Output of a DFT surrogate for possibly hypothetical materials.

[ML-r²SCAN+rVV10] tin(100) bonded to magnesium silicon nitride (010) (remark: this method failed a lab check): work of separation (WoS) = 0.94 J/m²
[ML-r²SCAN+rVV10] cobalt(0001) bonded to niobium monoboride (010) (remark: this method failed a lab check): work of separation (WoS) = 4.45 J/m²